Machine-learning estimates, not calculations

bixbyite Sc2O3, Co at an interstitial site as a nearest neighbour of Br occupying one O site / estimated HSE06 / binding energy (positive if they attract) (Br_O(-1) + Co_i(-1) → Br_O–Co_i(-2)) 0.46 eV
monoclinic HfO2, Br on O's site next to a vacancy of O / ML-HSE06 / equilibrium binding energy at the conduction band's bottom 0.95 eV
wurtzite AlN, 1NN complex of an extra H atom between lattice sites with the Li_i defect / estimated HSE06 / binding energy with pair and constituents neutral 4.19 eV
HfZrO4 (space group Pc), Be_Hf substitutional defect next to La on the Hf sublattice, an ordered alloy / ML-predicted HSE06 / binding energy (positive if they attract) (Be_Hf(+1) + La_Hf(-1) → Be_Hf–La_Hf(0)) 1.55 eV